Machine-learning estimates, not calculations

estimated r2SCAN run on tetragonal O3SrTi, migration of the scandium interstitial, triply positive finished: migration barrier = 1.25 eV
surrogate r2SCAN run on corundum Al2O3, vacancy-assisted diffusion of substitutional phosphorus on oxygen sites, singly negative finished: migration barrier = 4.81 eV
ML-estimated HSE06 run on GeO2 (P3121), C migration by the interstitial mechanism, α-quartz, charge +4 finished: migration barrier = 1.42 eV
surrogate r2SCAN run on In2O3 (Ia-3), Mn migration by the vacancy mechanism, bixbyite, on In's site, paired with a vacancy of In, charge +1 finished: migration barrier = 2.63 eV
estimated r2SCAN run on bixbyite O3Sc2, migration of the platinum interstitial, doubly positive finished: migration barrier = 1.77 eV
ML-estimated r2SCAN run on rutile O2Sn, migration of the chromium interstitial, doubly positive finished: migration barrier = 0.78 eV
surrogate r2SCAN run on TeZn, migration of the indium interstitial, singly positive finished: migration barrier = 1.06 eV
ML-predicted r2SCAN run on Si, migration of the manganese interstitial, singly negative finished: migration barrier = 0.79 eV
ML-estimated HSE06 run on SeZn, vacancy-assisted diffusion of substitutional titanium on zinc sites, doubly negative finished: migration barrier = 1.56 eV
estimated HSE06 run on monoclinic HfO2, vacancy-assisted diffusion of substitutional iron on hafnium sites, net charge -5 finished: migration barrier = 2.55 eV
estimated r2SCAN run on orthorhombic F3Y, vacancy-assisted diffusion of substitutional tellurium on fluorine sites, doubly negative finished: migration barrier = 2.45 eV
ML-predicted r2SCAN run on fluorite-type CaF2, migration of the silicon interstitial, doubly negative finished: migration barrier = 1.02 eV
ML-estimated r2SCAN run on orthorhombic N2OSi2, migration of the ruthenium interstitial, singly positive finished: migration barrier = 0.65 eV
estimated r2SCAN run on β-N4Si3, migration of the titanium interstitial, triply positive finished: migration barrier = 0.68 eV
ML-r2SCAN run on ZrO2 (P21/c), Te migration by the interstitial mechanism, monoclinic, charge -2 finished: migration barrier = 1.96 eV
surrogate r2SCAN run on Mo, vacancy-assisted diffusion of substitutional chlorine on molybdenum sites finished: migration barrier = 1.37 eV
surrogate r2SCAN run on Ga2O3 (C2/m), Al migration by the interstitial mechanism, β-phase, charge +1 finished: migration barrier = 1.16 eV
ML-predicted r2SCAN run on WC-type NTa, vacancy-assisted diffusion of substitutional lithium on nitrogen sites finished: migration barrier = 4.07 eV
ML-predicted r2SCAN run on TiO2 (I41/amd), Fe migration by the interstitial mechanism, anatase, charge 0 finished: migration barrier = 0.79 eV
ML-estimated r2SCAN run on GaAs (F-43m), P migration by the vacancy mechanism, zinc-blende, on As's site, paired with a vacancy of As, charge +3 finished: migration barrier = 2.02 eV
ML-predicted r2SCAN run on Ge (Fd-3m), Cd migration by the interstitial mechanism, diamond-cubic, charge 0 finished: migration barrier = 0.78 eV
ML-predicted r2SCAN run on ZnO (P63mc), Ag migration by the interstitial mechanism, wurtzite, charge +2 finished: migration barrier = 0.58 eV
surrogate HSE06 run on AlAs, migration of the helium interstitial, doubly positive finished: migration barrier = 1.06 eV
ML-HSE06 run on 3C-CSi, vacancy-assisted diffusion of substitutional sulfur on carbon sites, doubly positive finished: migration barrier = 5.27 eV